YPd2Ga2 [P-3], (0001) surface by ML-r²SCAN -> surface energy 1.3 J/m2
CuGa₅S₈ (copper gallium sulfide) [#5], Ga_Cu by ML-r2SCAN+rVV10 with HSE06 band edges (remark: further charges may be stable) -> transition level above valence band (0/-1) 2.2 eV
1L-arsenene/Au(110) interface by ML-r2SCAN+rVV10 with HSE06 band edges (remark: this method failed a lab check) -> electron barrier 0.6 eV
largely disordered TaPb in contact with a-HfO₂ by ML-r²SCAN (remark: a learned potential made the glass; this method failed a lab check) -> effective work function 4.0 eV
ZrIr₃Te₃ (zirconium iridium telluride) [#166], (0001) slab by ML-r2SCAN+rVV10 -> surface energy 0.2 J/m2
intermetallic LaY₃Al₄ [#191] by ML-HSE -> estimated band gap 0.0 eV
amorphous As₃₃Sb₁₉Ga₆Se₄₂ by ML-r2SCAN+D3 (remark: a learned potential made the glass) -> estimated gap without tail states 1.4 eV
ZnIn₂Te₃S [#1] by ML-r2SCAN and r2SCAN+rVV10 -> electronic permittivity 8
CaC₆Zn₆ [#71] by ML-r²SCAN -> plasma frequency 4.0 eV
MgTe(101̄0)/rhombohedral Al₂O₃(0001) heterojunction by ML-r2SCAN+rVV10 with HSE06 band edges -> valence offset (film less substrate) 2.9 eV
Fd-3m ScNi2(100) on C2/m BiSe2(100) by ML-r2SCAN+rVV10 with HSE06 band edges (remark: this method failed a lab check) -> electron barrier 0.4 eV
Hg₂GeSiP₄ (110) surface [#82] by an ML model of the study of adsorption in HSE06+D4 (starting from r2SCAN+rVV10's structures) -> adsorption energy of H by HSE06+D4 -0.4 eV
PrMg₂(111) on top of ZnO(0001)A by ML-r2SCAN+rVV10 with HSE06 band edges (remark: this method failed a lab check; 4f levels left out) -> electron barrier 0.0 eV
amorphous Ti61Se39 oxide by ML-r2SCAN with HSE06's shift (remark: a learned potential made the glass; this method failed a lab check) -> estimated Tauc gap 4.0 eV
amorphous 34.2Al₂O₃–38.9HfO₂–26.8TiO₂ (mol%) by ML-r2SCAN with HSE06's shift (remark: a learned potential made the glass; this method failed a lab check) -> estimated Tauc gap 4.3 eV
BeAl₂GeH₂₂C₁₄O₁₀ [#5] by ML-r²SCAN -> electronic permittivity by r2SCAN 2.4